Surrogate-model predictions

formula; method; remark; work per unit area to separate the interface into two free surfaces [J/m²]
orthorhombic HfSi₂(001) with a cubic HfRu(100) overlayer; estimated r²SCAN+rVV10; -; 4.4
P63/mmc V2AlC(0001) on F-43m AlSb(111)A; estimated r²SCAN+rVV10; this method failed a lab check: work of separation; 3
tetragonal YSi₂(001) with a L10 NbIr(100) overlayer; estimated r²SCAN+rVV10; -; 4.7
fcc Pb(100) with an orthorhombic SrNbO₃(010) overlayer; estimated r²SCAN+rVV10; -; 1